Output of a DFT surrogate (not simulated directly):

formula, symmetry, functional, ε(0)
ErNbO4 (erbium orthoniobate), "P2/c, #13", ML-r²SCANh, 17
La3YO8, "R-3, #148", ML-DFT-r2SCAN, 16
Ba2CrSbO6, Fm-3m, ML-r²SCAN+U and HSE06, 17
BeC2O4, "P21/c, #14", ML-DFT-r2SCAN, 4.4
Mg3Fe7F21, "P-4, #81", ML-r²SCAN+U and HSE06, 8
Ag2CdSiTeS3, "Fmmm, #69", ML-r²SCANh, 10
S6H6AgLiO4, "Cmcm, #63", ML-r²SCAN and r²SCAN+rVV10, 7
CdInPSe, "Pmn21, #31", ML-r²SCANh, 11
BaIn2O4, "Pnma, #62", ML-DFT-r2SCAN, 14
Na2TiTaSi2O8(PO4), Cc, ML-PBE0, 15
Er2AlInSi2Ru2O13, "P2/c, #13", "ML-r²SCAN, with HSE06's ε∞", 14
ordered Hf0.5Zr0.5I4, "P-1, #2", ML-DFT-r2SCAN, 8
Al3O4(OH), "Pm, #6", ML-DFT-r2SCAN, 9
Lu2Hf2O7, C2/m, ML-DFT-r2SCAN, 10
MgSiO3 (magnesium metasilicate), "C2/m, #12", ML-DFT-r2SCAN, 7
Sc3AgSiSe7, P63, ML-DFT-r2SCAN, 18
cubic perovskite cesium trifluorostannate, -, ML-DFT-r2SCAN, 35
RbGeN3, "P-1, #2", ML-DFT-HSE06, 7
Zn5SeTe4, P3m1, ML-DFT-r2SCAN, 10
Sr2GdCu2GaO7, "Ima2, #46", ML-r²SCAN and HSE06, 14
bradleyite (Na3Mg(CO3)(PO4)), -, ML-DFT-r2SCAN, 6.5
Sr2Y2O5, P-1, ML-DFT-r2SCAN, 14
Sr3Sn4Te8Pb, "Cm, #8", ML-r²SCAN and r²SCAN+rVV10, 86
calcium ferrite-type strontium samarium oxide, -, ML-r²SCAN+rVV10, 22